At the ML model of a dielectric-dependent hybrid with spin–orbit coupling level, the SrₓCa₁₋ₓHfO₃ (x = 0.5)/Ba₀.₅Sr₀.₅Hf₀.₂₅Sn₀.₇₅O₃ interface, pseudomorphic on BiScO₃(001) (remark: this method failed a lab check) shows an electron barrier from the first layer into the second of -1.56 eV.
According to ML-r2SCAN, CaMg5In4 [P4/mmm] has a formation energy of -0.19 eV per atom.
At the ML-HSE06 level, Ba₂₄NiZr₅O₃₆ [Cc, monoclinic] shows an electronic permittivity of 3.83.
According to an ML model of a dielectric-dependent hybrid with spin–orbit coupling, the β-(InₓGa₁₋ₓ)₂O₃ (x = 0.125)/β-(AlₓGa₁₋ₓ)₂O₃ (x = 0.75) interface, pseudomorphic on β-Al₀.₇₅Ga₁.₂₅O₃(001) (remark: this method failed a lab check) has a hole barrier from the first layer into the second of 0.36 eV.